Properties predicted by machine learning for known or invented materials:

| compound | symmetry | theory | r²SCAN bandgap excluding SOC [eV] |
|---|---|---|---|
| C14Cl11BrGe2S | P-1 | ML-r²SCAN | 2.64 |
| Ca14H18ClFe3O4 | P-1 | ML-r²SCAN | 0.54 |
| Li3Ba2PaTe6 | C2/m | ML-r²SCAN | 1.26 |
| KBa2IO6 | P2_1/c | ML-r²SCAN | 3.82 |
| Si2H6V2O | P2_12_12_1 | ML-r²SCAN | 0.93 |
| Na9RhSi6O18 | Pc | ML-r²SCAN | 2.59 |
| La2AgGaSe5 | Cmc21 | ML-r²SCAN | 1.13 |
| KCaBrCl2 | P1 | ML-r²SCAN | 5.64 |
| Ca2ZnSnO5 | Cmc2_1 | ML-r²SCAN | 2.58 |
| C7H14ZnN2O11P2 | P-1 | ML-r²SCAN | 3.31 |
| Ca4PoTeCl4 | R-3 | ML-r²SCAN | 2.81 |
| Sr2AgAlO6 | P2_1/c | ML-r²SCAN | 1.06 |